Formula & Space group & Case & Method & Remark & Ionization potential (IP) [eV] \\
\hline
CsBa$_{12}$LiCrPo$_{3}$O$_{22}$ & F-43m, #216 & (110)-oriented surface, from the bulk band edges & ML-r²SCAN & - & 3.25 \\
BaAl2ZrO6 & I4/mmm & (110) surface, from the bulk band edges & ML-HSE06 & - & 6.64 \\
PbTi(PO$_{4}$)$_{2}$ & C2/c, #15 & (100)-oriented surface, from the bulk band edges & ML-HSE06 & - & 6.92 \\
Pt$_{2}$S$_{5}$ & P2$_{1}$, #4 & (100)-oriented surface, from the bulk band edges & ML-HSE06 & - & 6.17 \\
MgNiIn$_{4}$Al$_{4}$F$_{30}$ & P-1, #2 & (111)-oriented surface, from the bulk band edges & ML-r2SCAN+rVV10 & - & 10.23 \\
RbBaVS$_{4}$ & Pnma, #62 & (100)-oriented surface, from the bulk band edges & ML-r2SCAN+rVV10 & - & 5.04 \\
Sn$_{3}$(VO$_{4}$)$_{2}$ & P2$_{1}$/c, #14 & (10-2)-oriented surface, from the bulk band edges & ML-HSE06 & - & 6.24 \\
RbGeSbO$_{5}$ & Pna2$_{1}$, #33 & (121)-oriented surface, from the bulk band edges & ML-r²SCAN & - & 7.38 \\
GeTe & Pnma & (001) surface, from the bulk band edges & ML-r2SCAN+rVV10 & - & 4.45 \\
CaGe$_{2}$P$_{2}$ & P6$_{3}$/mmc, #194 & (0001)-oriented surface, from the bulk band edges & ML-HSE06 & - & 4.50 \\
Ra$_{3}$V$_{2}$O$_{8}$ & R-3m, #166 & (01-15)-oriented surface, from the bulk band edges & ML-r²SCAN & - & 6.44 \\
double perovskite Ba$_{2}$CaWO$_{6}$ & Fm-3m, #225 & (100)-oriented surface, from the bulk band edges & ML-HSE06 & - & 5.44 \\
KLiV$_{2}$O$_{6}$ & C2/c, #15 & (101)-oriented surface, from the bulk band edges & ML-r2SCAN+U & - & 7.86 \\
Li$_{2}$SnO$_{3}$ & Fddd, #70 & (110)-oriented surface, from the bulk band edges & ML-r²SCAN & - & 6.86 \\
MgI$_{2}$ & P-3m1, #164 & (10-10)-oriented surface, from the bulk band edges & ML-r2SCAN+rVV10 & - & 6.94 \\
CuCa2O3 & C2/m & (40-1) surface, from the bulk band edges & ML-HSE06 & - & 4.66 \\
LiPH$_{2}$S$_{2}$ & C2/m, #12 & (110)-oriented surface, from the bulk band edges & ML-HSE06 & - & 6.60 \\
HoAl3C3 & P63/mmc & (10-12) surface, from the bulk band edges & ML-HSE06 & 4f levels left out & 4.28 \\
ZnRu2O6 & P42/mnm & (111) surface, from the bulk band edges & ML-HSE06 & - & 7.40 \\
BaCaS$_{2}$ & P4/nmm, #129 & (001)-oriented surface, from the bulk band edges & ML-r²SCAN & - & 4.47 \\
CeCuTeS & P2$_{1}$/c, #14 & (211)-oriented surface, from the bulk band edges & ML-r2SCAN+rVV10 & - & 4.29 \\
KCa$_{2}$ReN$_{4}$ & Pmn2$_{1}$, #31 & (100)-oriented surface, from the bulk band edges & ML-HSE06 & - & 3.88 \\
Rb2BeF4 & Pnma & (101) surface, from the bulk band edges & ML-HSE06 & - & 8.72 \\
Pb3Bi2Te6 & C2/m & (112) surface, from the bulk band edges & ML-HSE06 & - & 4.98 \\